| Crystal | Symmetry | System | Method | Remark | Result |
|---|---|---|---|---|---|
| S34As33Sb23Se10 glass | - | - | ML-r²SCAN+rVV10 | a learned potential made the glass | material density 4.3 g/cm^3 |
| Ra2AcNbO6 | C2/m | O vacancy diffusion, ion charge: -2, path: the easiest | ML-r²SCAN on a learned potential's paths | - | activation energy for migration 0.5 eV |
| Bi3MnGe2O11 | Pnnn | - | ML-DFT (r2SCAN) | - | estimated band gap 0.2 eV |
| F-43m CdS(111)A covered by P63/mmc GaS(0001) | - | - | ML-r²SCAN+rVV10 with HSE06 band edges | - | valence band step from the substrate to the film -0.5 eV |
| GdP15H10O29 | P-1 | Cr on H's site, in the growth that favours it most | ML-r²SCAN with HSE06 band edges | further charges may be stable | formation energy ΔEf with the Fermi level at the center of the bandgap 3.2 eV |
| La2NbSe4Br6O2 | C2/m | - | ML-r²SCAN+rVV10 | - | estimated band gap 0.9 eV |
| ML SnSe contacted by CuZn(110) | - | - | ML-r²SCAN+rVV10 with HSE06 band edges | this method failed a lab check | Schottky barrier to the conduction band 0.8 eV |
| SiO2-Al2O3-TiO2 glass (molar ratio 58.8:17.6:23.5) | - | - | an ML model of a learned potential | - | mass density ρm 2.6 g/cm^3 |
| Ba3CrInRhO9 | P-1 | - | ML-hybrid DFT (HSE06) | - | ion-clamped dielectric constant 5.8 |
| P-3m1 Ge2Bi2Te5(0001) covered by Cmc21 Ge2ON2(110) | - | - | ML-r²SCAN+rVV10 with HSE06 band edges | - | valence band step from the substrate to the film -1.7 eV |
| Sr3CaZrIn5 | F-43m | - | ML-DFT (r2SCAN) | - | electrical resistivity at 300 K 43 micro-ohm cm |
| BaSrAg | Pbca | (001) surface plane | ML-RPBE | - | workfunction 2.3 eV |